{"formula": "Ti2TaC2As2", "sg": "P-3m1, No. 164", "xc": "ML-r2SCAN", "Young's modulus E [GPa]": 199}
{"formula": "Th2OsSn", "sg": "P1, No. 1", "xc": "ML-r2SCAN+rVV10", "Young's modulus E [GPa]": 86}